At the ML-r²SCAN+rVV10 with HSE06 band edges level, PbI2(0001) [P6_3mc] covered by InN(0001)A [P6_3mc] shows a valence offset (film less substrate) of -0.22 eV.

According to ML-r²SCAN+rVV10 with HSE06 band edges, Pnma MoO3(100) on Immm K2PtS2(001) has a valence offset (film less substrate) of -2.36 eV.